BaPdNi2 in R-3m; ML-DFT-r2SCAN; minimum plasma frequency 1.5 eV